Neural-network predictions for possibly hypothetical materials.

[ML-r²SCAN+U] orthorhombic terbium manganite (100) surface (remark: 4f levels left out): estimated electronic band gap of the surface = 0.8 eV
[ML-r²SCAN+rVV10] monoclinic VLa₂S₄ (001) surface [No. 11]: estimated electronic band gap of the surface = 0.6 eV
[ML-DFT-r2SCAN] monoclinic hafnium(IV) oxide (111̄) surface [No. 14]: estimated electronic band gap of the surface = 4.3 eV
[ML-DFT-r2SCAN] triclinic Ti₄Ba₂O₉Br₂ (101̄) surface [No. 2]: estimated electronic band gap of the surface = 2.5 eV
[ML-r²SCAN+U] monoclinic zinc orthogermanate (010) surface [No. 15]: estimated electronic band gap of the surface = 2.1 eV
[ML-DFT-r2SCAN] trigonal NbZnF₆ (0001) surface [No. 151]: estimated electronic band gap of the surface = 0.3 eV
[ML-DFT-r2SCAN] orthorhombic disodium selenate (010) surface [No. 70]: estimated electronic band gap of the surface = 3.9 eV
[ML-r²SCAN+rVV10] Al2AsP [I-42d], (001) surface: estimated electronic band gap of the surface = 1.4 eV